Crystal, Theory, Remark, Energy of formation [eV atom⁻¹]
"silicon aluminum scandium lanthanum oxynitride glass (Al/(Si+Al+Sc+La) = 0.32, Sc/(Si+Al+Sc+La) = 0.21, La/(Si+Al+Sc+La) = 0.08, N/(N+O) = 0.28)", ML-r2SCAN, a learned potential made the glass, -2.65
Si₀.₀₅As₀.₁₄Sb₀.₁₁Te₀.₇ glass, ML-r²SCAN+D3, a learned potential made the glass, 0.07
Ge₀.₂₃Si₀.₁Te₀.₄Se₀.₀₅S₀.₂₂ glass, ML-r²SCAN+D3, a learned potential made the glass, -0.14
"silicon lanthanum oxynitride glass (La/(Si+La) = 0.11, N/(N+O) = 0.36)", ML-r2SCAN, a learned potential made the glass, -2.24
amorphous As25Ga8Ge10S31Se26, ML-r²SCAN+D3, a learned potential made the glass, -0.20
Al₀.₅₁La₀.₃₆Si₀.₁₃O₁.₅₆ glass, ML-r2SCAN, a learned potential made the glass, -3.35
amorphous La46Si38Y16 oxynitride with 6% N, ML-r2SCAN, a learned potential made the glass, -3.36
Si₀.₂₅Te₀.₆₁S₀.₁₄ glass, ML-r²SCAN+D3, a learned potential made the glass, -0.10
amorphous Sb26Ge10Te58S6, ML-r²SCAN+D3, a learned potential made the glass, -0.01
"silicon aluminum yttrium oxynitride glass (Al/(Si+Al+Y) = 0.14, Y/(Si+Al+Y) = 0.06, N/(N+O) = 0.2)", ML-r2SCAN, a learned potential made the glass, -2.54
Ga₀.₀₇Ge₀.₂₅Se₀.₅₉S₀.₀₉ glass, ML-r²SCAN+D3, a learned potential made the glass, -0.24
amorphous La51Si33Ta16 oxide, ML-r2SCAN, a learned potential made the glass, -3.38
Ga₀.₂₄Ge₀.₂₄Se₀.₅₂ glass, ML-r²SCAN+D3, a learned potential made the glass, -0.35
"Ge–Si–Se glass (10 at.% Ge, 50 at.% Si and 40 at.% Se)", ML-r²SCAN+D3, a learned potential made the glass, -0.22
"silicon tantalum yttrium oxynitride glass (Ta/(Si+Ta+Y) = 0.23, Y/(Si+Ta+Y) = 0.15, N/(N+O) = 0.18)", ML-r2SCAN, a learned potential made the glass, -2.66
amorphous Si83Y17 oxynitride with 32% N, ML-r2SCAN, a learned potential made the glass, -2.38
"silicon magnesium oxynitride glass (Mg/(Si+Mg) = 0.49, N/(N+O) = 0.24)", ML-r2SCAN, a learned potential made the glass, -2.44
"lanthanum silicon yttrium oxynitride glass (Si/(La+Si+Y) = 0.4, Y/(La+Si+Y) = 0.17, N/(N+O) = 0.22)", ML-r2SCAN, a learned potential made the glass, -3.00
Ge₀.₂₄Si₀.₀₇Se₀.₆₉ glass, ML-r²SCAN+D3, a learned potential made the glass, -0.21
Ti₀.₄Sc₀.₃₉Y₀.₂₁O₁.₇ glass, ML-r2SCAN, a learned potential made the glass, -3.25
amorphous Sc52As48 oxynitride with 7% N, ML-r2SCAN, a learned potential made the glass, -2.65
amorphous As30Ge28Ga13S29, ML-r²SCAN+D3, a learned potential made the glass, -0.17
Si₀.₅₆Mg₀.₄₄O₁.₅₆ glass, ML-r2SCAN, a learned potential made the glass, -2.92
Si₀.₄₈Al₀.₄₂Ta₀.₁O₁.₈₄ glass, ML-r2SCAN, a learned potential made the glass, -2.98
amorphous Si57Y26V17 oxynitride with 10% N, ML-r2SCAN, a learned potential made the glass, -2.91
amorphous Si49Ta26Mg25 oxide, ML-r2SCAN, a learned potential made the glass, -2.93
amorphous Ga10Sb14Se48Te28, ML-r²SCAN+D3, a learned potential made the glass, -0.15
amorphous Sc59Si41 oxynitride with 33% N, ML-r2SCAN, a learned potential made the glass, -2.67
Te₀.₄₇Al₀.₄₄Ti₀.₀₉O₁.₇₈ glass, ML-r2SCAN, a learned potential made the glass, -2.27
Sc₀.₂₉Ga₀.₁₁Te₀.₂₃Se₀.₃₇ glass, ML-r²SCAN+D3, a learned potential made the glass, -0.98
amorphous Si92La8 oxynitride with 10% N, ML-r2SCAN, a learned potential made the glass, -2.75
Sr₀.₈₁Si₀.₁₉O₁.₁₉ glass, ML-r2SCAN, a learned potential made the glass, -3.02